Estimates, from a fitted model

ML-estimated lattice thermal conductivity [W m⁻¹ K⁻¹]:
Be$_2$Bi$_2$Eu is 6.4
FeNiS$_6$ is 8.3
Pd$_{13}$Sn$_8$P$_3$ is 1.23
BaAl$_2$Ag$_2$ is 2.45
Nd$_{0.9}$Ru$_{0.02}$Fe$_{3.98}$Sb$_{12}$ is 1.23
In$_6$SbAs$_5$ is 9.8
Ba5In4Os5 is 2.15
GdSnTe$_3$ is 0.96
CuCdGaSe$_3$ is 2.86
CoSnTe is 3.65
RbBaPO$_4$ is 1.14
Cu$_{0.0097}$Ag$_{0.0003}$Dy$_2$S$_3$ is 2.54
TaFeSn is 5.9
YbMnSn is 3.79
Bi$_2$Pd$_{0.69}$Pt$_{0.31}$I (No. 12) is 0.66
Ca2Fe12P7 is 6.2
TiSeO is 3.83
NbGaTe$_3$ is 1.82
Ge$_{0.1}$Ba$_{0.9}$Te$_{0.9}$S$_{0.1}$ is 1.13
KGeSe$_3$ is 0.80
Bi$_2$InK is 0.68
CaFe3.9Sb12Ru0.1 is 1.58
Ba$_{0.995}$Cr$_{0.005}$O is 2.38
CuIn$_{0.37}$Al$_{0.63}$Te$_2$ is 4.06
V0.688Ni0.172CoSb is 3.95
LuNi$_{0.9}$Co$_{0.1}$Sb is 4.02
NdBiTe$_{0.98}$Se$_{0.02}$ is 2.28
BeSiAs$_2$ is 78
Mg$_3$Sb$_{1.5}$Bi$_{0.49}$S$_{0.002}$Te$_{0.008}$ is 0.79
ScAsO$_3$ is 4.27
CuIn$_{0.24}$Al$_{0.76}$Te$_2$ (No. 122) is 4.09
TiSe$_{0.64}$Te$_{0.36}$O is 3.62